Surrogate-model predictions

Within ML-HSE06 with spin–orbit coupling, Al0.5625Ga0.4375Sb/In0.3125Al0.6875As0.5Sb0.5 on GaSb(110) (remark: this method failed a lab check) is found to have a valence-band edge of the first layer above that of the second layer of 0.32 eV.
the junction between In0.75Al0.25As and In0.5625Al0.4375As0.6875Sb0.3125 on In0.75Al0.25As(001) was studied in ML-HSE06 with spin–orbit coupling (remark: this method failed a lab check), where its valence-band edge of the first layer above that of the second layer equals -0.27 eV.
InAs/Si0.875Sn0.125 on InP(001) was studied in ML-HSE06 with spin–orbit coupling (remark: this method failed a lab check), where its valence-band edge of the first layer above that of the second layer equals -0.04 eV.
the junction between In0.3125Ga0.6875P0.25Sb0.75 and AlAs0.5Sb0.5 on InP(110) was studied in ML-HSE06 with spin–orbit coupling (remark: this method failed a lab check), where its valence-band edge of the first layer above that of the second layer equals 0.77 eV.
Within ML-HSE06 with spin–orbit coupling, the junction between In0.875Ga0.125As and GaAs0.4375Sb0.5625 on InAs(001) (remark: this method failed a lab check) is found to have a valence-band edge of the first layer above that of the second layer of -0.44 eV.
the junction between In0.4375Al0.5Ga0.0625As and GaAs0.25P0.6875Sb0.0625 on GaAs(001) was studied in ML-HSE06 with spin–orbit coupling (remark: this method failed a lab check), where its valence-band edge of the first layer above that of the second layer equals -0.04 eV.
GaAs0.0625Sb0.9375/Al0.25Ga0.75As on InP(001) was studied in ML-HSE06 with spin–orbit coupling (remark: this method failed a lab check), where its valence-band edge of the first layer above that of the second layer equals 0.78 eV.
the junction between AlP0.75Sb0.25 and Al0.6875Ga0.3125As0.625Sb0.375 on GaP0.5Sb0.5(001) was studied in ML-HSE06 with spin–orbit coupling (remark: this method failed a lab check), where its valence-band edge of the first layer above that of the second layer equals -0.41 eV.
the junction between In0.5625Al0.0625Ga0.375P and MgS0.5625Se0.4375 on GaAs0.8125P0.1875(001) was studied in ML-HSE06 with spin–orbit coupling (remark: this method failed a lab check), where its valence-band edge of the first layer above that of the second layer equals 1.57 eV.
Within ML-HSE06 with spin–orbit coupling, the junction between In0.0625Al0.125Ga0.8125As and Al0.1875Ga0.8125As on GaAs(001) (remark: this method failed a lab check) is found to have a valence-band edge of the first layer above that of the second layer of 0.06 eV.
Within ML-HSE06 with spin–orbit coupling, the junction between AlAs0.0625Sb0.9375 and Si0.09375Ge0.84375Sn0.0625 on InAs(001) (remark: this method failed a lab check) is found to have a valence-band edge of the first layer above that of the second layer of -0.61 eV.
Within ML-HSE06 with spin–orbit coupling, the junction between indium phosphide and In0.3125Al0.6875As on ZnTe(001) (remark: this method failed a lab check) is found to have a valence-band edge of the first layer above that of the second layer of -0.14 eV.